Approximate values: calculated results with some random noise added.

Approximate DFT-HSE06 predicts the binding energy Eb (neutral defects, > 0 is attractive) for a Sc substitutional on Zr next to an interstitial H atom in monoclinic zirconia to be about 5.1 eV.
Question: For a Eu contact to CdS(10-10) (remark: this method failed a lab check: a barrier's change between two contacts on one III–V crystal; this method failed a lab check: a barrier's change between two nitrides or other such compounds on Si or Ge), what is the Schottky barrier height for holes in approximate r²SCAN with HSE06 band edges? Answer: about 1.73 eV.
Property: valence band offset (GaAs relative to Al0.75Ga0.25As); system: the GaAs/AlxGa1−xAs (x = 0.75) heterojunction, pseudomorphic on Al0.25Ga0.75As(110); approximate HSE06 with spin–orbit coupling value: about 0.50 eV.
When a vacancy of Al next to a vacancy of As in zinc-blende AlAs (F-43m) (remark: v_Al can rearrange into a lower defect) is treated with approximate DFT-HSE06, the binding energy Eb (neutral defects, > 0 is attractive) is 2.72 eV.
The conduction band offset (SrGeTeO6 relative to La2O3) obtained with approximate r²SCAN+rVV10 with HSE06 band edges for SrGeTeO6(0001)/trigonal La2O3(0001) is -1.9 eV.
The approximate DFT-r2SCAN value of the (1+/0) CTL above the VBM for F on S's site next to F on S's site in 2H-MoS2 (P63/mmc) is 0.55 eV.
The approximate DFT-r2SCAN number for the relative energy of the most stable configuration found at 4.51 Å separation (q = 0, closest pair set to zero) of a Na substitutional on Ca next to a vacancy on the F sublattice in calcium fluoride (Fm-3m) is about 0.39 eV.
